compound	theory	remark	electron barrier [eV]
VH$_{2}$(111) [Fm-3m] on a GeSb$_{2}$Te$_{4}$(0001) [R-3m] substrate	ML-r2SCAN+rVV10 with HSE06 band edges	this method failed a lab check	-0.1
P4/nmm ZrSiSe(001) on P63/mmc BN(0001)	ML-r2SCAN+rVV10 with HSE06 band edges	this method failed a lab check	3.6